Approximate values from a learned model for real and hypothetical materials (not first-principles results):

Ga$_3$LiOS$_7$Si$_2$ (space group No. 160); ML-r²SCAN; electronic dielectric permittivity ε$_{el}$ (r2SCAN meta-GGA): 4.99
amorphous Ge31Fe8Te42Se19; ML-r2SCAN+rVV10 (remark: a learned potential made the glass); mass per unit volume: 5.14 g/cm^3
CsCuPSeTe$_2$ (space group No. 14); ML-r2SCAN+rVV10, without spin-orbit coupling, over all directions; effective mass of electrons: 0.72 m_0
In$_{0.6875}$Al$_{0.125}$Ga$_{0.1875}$P/GaAs$_{0.1875}$Sb$_{0.8125}$, coherently strained to (110)-oriented GaSb; ML-HSE06 with spin–orbit coupling (remark: this method failed a lab check); barrier height for electrons going from the first layer to the second layer: 0.32 eV